Learned estimates of DFT results for materials that may not exist (not calculations).

Formula; Theory; Remark; Result
BeTe(110)/GdTaO4(001) heterojunction; ML-r2SCAN+rVV10 with HSE06 band edges; 4f levels left out; conduction-band edge of BeTe above that of GdTaO4 0.8 eV
RuTe2(100)/AgLaOS(102) heterojunction; ML-r2SCAN+rVV10 with HSE06 band edges; -; conduction-band edge of RuTe2 above that of AgLaOS -1.7 eV
Sr3Sn2O7(100)/cubic ZrO2(110) heterojunction; ML-r2SCAN+rVV10 with HSE06 band edges; -; conduction-band edge of Sr3Sn2O7 above that of ZrO2 -1.3 eV
cubic CsPbBr3(100)/CsH(100) heterojunction; ML-r2SCAN+rVV10 with HSE06 band edges; -; conduction-band edge of CsPbBr3 above that of CsH -1.2 eV
KAs(001)/rhombohedral Ga2O3(0001) heterojunction; ML-r2SCAN+rVV10 with HSE06 band edges; -; conduction-band edge of KAs above that of Ga2O3 0.3 eV
CaPtO3(110)/Ba2TiSi2O8(100) heterojunction; ML-r2SCAN+rVV10 with HSE06 band edges; -; conduction-band edge of CaPtO3 above that of Ba2TiSi2O8 -0.5 eV
RbLuSe2(0001)/GaGeTe(0001) heterojunction; ML-r2SCAN+rVV10 with HSE06 band edges; -; conduction-band edge of RbLuSe2 above that of GaGeTe 2.5 eV
NaF(100)/Cs2PtC2(10-10) heterojunction; ML-r2SCAN+rVV10 with HSE06 band edges; -; conduction-band edge of NaF above that of Cs2PtC2 1.5 eV
V2O5(001)/Ag2MoO4(110) heterojunction; ML-r2SCAN+rVV10 with HSE06 band edges; -; conduction-band edge of V2O5 above that of Ag2MoO4 -2.5 eV
Sc4C3(100)/SnO(001) heterojunction; ML-r2SCAN+rVV10 with HSE06 band edges; -; conduction-band edge of Sc4C3 above that of SnO 1.2 eV
F-43m GaP(100) on Pn-3m SiC2N4(111); ML-r2SCAN+rVV10 with HSE06 band edges; -; conduction-band edge of GaP above that of SiC2N4 -1.4 eV
InGaZnO4(11-20)/BeSe(110) heterojunction; ML-r2SCAN+rVV10 with HSE06 band edges; -; conduction-band edge of InGaZnO4 above that of BeSe -2.3 eV
GeS(100)/In2Si2O7(110) heterojunction; ML-r2SCAN+rVV10 with HSE06 band edges; -; conduction-band edge of GeS above that of In2Si2O7 0.3 eV
orthorhombic SrZrO3(010)/CuGaS2(110) heterojunction, coincidence cell 2; ML-r2SCAN+rVV10 with HSE06 band edges; -; conduction-band edge of SrZrO3 above that of CuGaS2 0.9 eV
P-3m1 MgCl2(0001) on Fm-3m K2O(110); ML-r2SCAN+rVV10 with HSE06 band edges; -; conduction-band edge of MgCl2 above that of K2O -1.6 eV
NaF(100)/CdO(100) heterojunction; ML-r2SCAN+rVV10 with HSE06 band edges; -; conduction-band edge of NaF above that of CdO 4.4 eV